Estimated by a model fitted to DFT

{"compound": "orthorhombic PtSi(100)/rhombohedral InSe(0001)", "method": "surrogate r2SCAN+rVV10", "remark": "this method failed a lab check: work of separation", "work of separation [J/m²]": 0.41}
{"compound": "TiAl(101) on ZnAl2O4(001) (spinel structure)", "method": "surrogate r2SCAN+rVV10", "remark": "this method failed a lab check: a work of adhesion's change between two substrates", "work of separation [J/m²]": 1.47}